ML-r²SCAN+rVV10 predicts that amorphous As51Sn8Te41 (remark: a learned potential made the glass) has a formation energy per atom of 0.09 eV atom⁻¹.
ML-r²SCAN+rVV10 predicts that amorphous Se36Si43Te21 (remark: a learned potential made the glass) has a formation energy per atom of -0.18 eV atom⁻¹.
ML-r²SCAN+rVV10 predicts that amorphous BHfOxNy (B:Hf = 69:31, O:N = 42:58) (remark: a learned potential made the glass) has a formation energy per atom of -1.86 eV atom⁻¹.
ML-r²SCAN+rVV10 gives amorphous Al58Hf42 oxide (remark: a learned potential made the glass) a formation energy per atom of -3.46 eV atom⁻¹.
ML-r²SCAN+rVV10 predicts that amorphous Ti63Y20Co17 oxide (remark: a learned potential made the glass) has a formation energy per atom of -3.26 eV atom⁻¹.
ML-r²SCAN+rVV10 predicts that amorphous Zn0.56Ge0.33Bi0.11O1.385 (remark: a learned potential made the glass) has a formation energy per atom of -1.64 eV atom⁻¹.
ML-r²SCAN+rVV10 predicts that amorphous Co6Ti94 (mass density 2.267 g cm⁻³) (remark: a learned potential made the glass) has a formation energy per atom of 0.18 eV atom⁻¹.
ML-r²SCAN+rVV10 gives amorphous Zr0.91Sc0.09O1.955 (remark: a learned potential made the glass) a formation energy per atom of -3.67 eV atom⁻¹.